Properties predicted by machine learning for real and hypothetical materials (not calculations):

1. P4/nmm SrHBr(001) on R-3m CuGaO2(01-12): ML-r2SCAN+rVV10 with HSE06 band edges valence band offset of the film with respect to the substrate -1.31 eV
2. La3Bi5O12 [P2_1, #4]: ML-r2SCAN+U estimated E_gap 2.75 eV
3. Sr3CaCu4O8 [P2_1/c, #14]: ML-r²SCAN (remark: without LO-TO splitting) highest optical phonon frequency at Γ 605 cm-1
4. La12Ta2In9S7 [I4/mmm, #139]: ML-r2SCAN+rVV10 B0 69 GPa
5. LiPdF3 [P-1, #2]: ML-HSE estimated E_gap 3.19 eV
6. Ta2MnWO8 [Cmmm, #65]: ML-r2SCAN+U shear modulus G 90 GPa
7. Co (0001)/GeS monolayer contact: ML-r2SCAN+rVV10 with HSE06 band edges (remark: this method failed a lab check) Schottky barrier Φn 1.02 eV
8. Sr3FeMo2O10 [I4mm, #107], calculated at 300 K: ML-r2SCAN+U lattice contribution to thermal conductivity in the isotopically pure limit 2.36 W m⁻¹ K⁻¹
9. Zn21Ag17Pd7 [I4/mmm]: ML-r²SCAN bare plasma frequency ωpl 6.73 eV
10. (111) MoPt5Ga surface [P4/mmm, #123]: ML-r²SCAN electron work function 5.06 eV
11. YMnInS3 [Pnma, #62]: ML-r²SCAN high-frequency dielectric constant ε∞ (r2SCAN) 7.73
12. AgAlS2 [I-42d, #122], Ag diffusion via vacancies, ion charge: 1, path: the easiest: ML-r2SCAN on a learned potential's paths migration energy barrier 0.48 eV
13. RuAl(110) on Hf-ended SrHfO3(101) (orthorhombic perovskite structure): ML-r2SCAN+rVV10 with HSE06 band edges Schottky barrier Φn 2.67 eV
14. TiTaFe [P-31m], (0001) surface: ML-GGA-PBEsol E_surf 2.72 J m-2
15. interface between Pd (001) and BaWO4 (101): ML-r2SCAN+rVV10 with HSE06 band edges Schottky barrier Φn 3.00 eV
16. (010) Li2MgIn2S5 surface [Cm, #8]: ML-r²SCAN E_surf 0.57 J m-2